Surrogate-model predictions

* monoclinic HfO2 [P21/c], interstitial Li next to interstitial O: ML-hybrid DFT (HSE06) binding energy of the complex (positive if bound) for Li_i[+] + O_i[+] → (Li_i-O_i)[2+] -0.06 eV